Crystal, Space group, Functional, Remark, Result
CoGa2Se4, R-3m, ML-r²SCAN+rVV10, -, effective mass of a hole (m*_h) 2.10 mₑ
(HfO2)0.675(In2O3)0.325 glass, -, ML-r²SCAN+rVV10, a learned potential made the glass, density 8.23 g/cc